Properties predicted by machine learning:

With ML-r2SCAN, we obtain for amorphous Al50Si24Zr14Hf12 oxynitride with 38% N (remark: a learned potential made the glass) a static dielectric constant of 12.3.

Calculations on As on O's site in CaV4ZnO12 (space group C2/m) (in the growth that favours it most) with ML-r2SCAN with HSE06 band edges (remark: further charges may be stable) yield a formation energy with Fermi level in mid gap of 3.54 eV.

Calculations on a Ni dopant on a Mo site (Ni_{Mo}) in MoAl2O6 (space group P42/mnm) with ML-HSE06 (remark: further charges may be stable) yield a transition level above valence band (0/-1) of 0.33 eV.

Calculations on SnVO4 (space group I41md) with ML-HSE06 yield an estimated band gap of 2.68 eV.